Neural-network predictions (not simulated directly)

ML-DFT-r2SCAN run on Sr2ScInS5 in Cmc21 finished: high-frequency dielectric constant = 5.6
ML-DFT-r2SCAN run on monoclinic Zn2(O2)F4 in #8 finished: ε_elec from r2SCAN = 2.2
ML-DFT-HSE06 run on orthorhombic SrAl2Se4 in #70 finished: high-frequency dielectric constant = 4.9
ML-DFT-HSE06 run on monoclinic Na2CoEuO4 in #7 finished: high-frequency dielectric constant = 3.5
ML-DFT-r2SCAN run on ScSb3O6(PO4)2 in R-3m finished: ε_elec from r2SCAN = 3.2
ML-DFT-r2SCAN run on triclinic Rb4MoO2N2 in #2 finished: high-frequency dielectric constant = 3.2
ML-DFT-HSE06 run on monoclinic ordered CsTe0.5Se3.5 in #14 finished: high-frequency dielectric constant = 6.1
ML-r2SCAN and r2SCAN+rVV10 run on monoclinic KPrTiSe4 in #4 finished: high-frequency dielectric constant = 6.0
ML-r2SCAN and r2SCAN+rVV10 run on triclinic BeInLaTeSe3 in #1 finished: high-frequency dielectric constant = 7.6
ML-HSE06, on the structure from r2SCAN run on orthorhombic Y3GaO6 in #36 finished: high-frequency dielectric constant = 3.7
ML-DFT-HSE06 run on Mg2V2O7 in I4mm finished: high-frequency dielectric constant = 3.4
ML-DFT-HSE06 run on orthorhombic AlClO3 in #33 finished: high-frequency dielectric constant = 2.8